an ML model of the study of a defect (r2SCAN+rVV10, against HSE06's band edges) predicts that Br on S's site in Ge2SeS (space group Pmc21) (remark: further charges may be stable) has a defect's formation energy in mid-gap, under the growth that favours it of 1.09 eV.

ML-DD-RSH-CAM gives a vacancy on the S sublattice (VS) in RbBiS2 (space group R-3m) (remark: further charges may be stable) a transition level above valence band (+1/0) of 1.96 eV.

ML-r²SCAN predicts that a neutral O vacancy in Nb4AsPO12 (space group P-1) (O-rich) has a formation energy of 3.68 eV.

ML-r²SCAN predicts that the (013) surface of Ti7Ta8RuC16 (space group P-1) has a surface energy of 1.67 J/m².

ML-r2SCAN+rVV10 predicts that Nb3Br7 (space group Cmce) has a bulk modulus of 22.9 GPa.

ML-r2SCAN+rVV10 predicts that Tl2HgSnS4 (space group I-42m) has a mean electron effective mass of 0.44 electron masses.

ML-r²SCAN predicts that ZrAuZn4 (space group P6/mmm) has a bulk modulus of 116 GPa.

ML-r²SCAN predicts that NaCu2Ir2Pd2W2 (space group C2/c) has a predicted band gap of 0.00 eV.